1. YMg2Au2Zn2 (R-3m, #166): ML-r2SCAN plasma frequency ω_p 5.71 eV
2. Si30Sr8.4O48N13.6 glass: ML-r2SCAN (remark: a learned potential made the glass) per-atom formation energy -2.55 eV per atom
3. Ba2NiBi5 (I4mm, #107): ML-HSE06 predicted energy gap 0.00 eV
4. KPH2 (C2/c, #15): ML-r2SCAN hole effective mass 1.28 m_0